Machine-learning estimates, not calculations

P6/mmm YGa2(0001) on P63/mmc Cd(0001) was studied in ML-r²SCAN+rVV10, where its work of separation equals 1.92 J/m².

Nb₃Ge (111) on a PdHg (110) substrate was studied in ML-r²SCAN+rVV10, where its work of separation equals 2.82 J/m².